# Learned estimates of DFT results for real and hypothetical materials

ML-r²SCAN + spin-orbit coupling gives Ba3GaTiN4 (P1) a conduction-band spin splitting of 0.3 meV. ML-r²SCAN + spin-orbit coupling gives AgBi(TeO4)2 (R-3, #148) a conduction-band spin splitting of 0.0 meV. ML-r²SCAN + spin-orbit coupling predicts that MgZn5Ti12O30 (magnesium zinc titanium oxide) (Pm, #6) has a conduction-band spin splitting of 0.0 meV. ML-r²SCAN + spin-orbit coupling gives K3PaSn2O6 (potassium protactinium tin oxide) (P-3m1, #164) a conduction-band spin splitting of 0.0 meV. ML-r²SCAN + spin-orbit coupling gives Na5InCl8 (sodium indium chloride) (Cmmm, #65) a conduction-band spin splitting of 0.0 meV. ML-r²SCAN + spin-orbit coupling predicts that K3Zn2PaS6 (potassium zinc protactinium sulfide) (P-3m1, #164) has a conduction-band spin splitting of 0.0 meV. ML-r²SCAN + spin-orbit coupling predicts that C15H15BrGa2O3 (P-1, #2) has a conduction-band spin splitting of 0.0 meV. ML-r²SCAN + spin-orbit coupling predicts that C5H7ClNO4PZn (P2_1/c, #14) has a conduction-band spin splitting of 0.0 meV.